# Values estimated by a neural network for known or invented materials (not first-principles results)

Calculations on V_Ca in CaMgBe4P4 [P-3m1] (Δμ at the growth limit of lowest defect ΔH_f) with ML-r2SCAN+rVV10 with HSE06 band edges (remark: further charges may be stable) yield a midgap formation energy of 0.64 eV.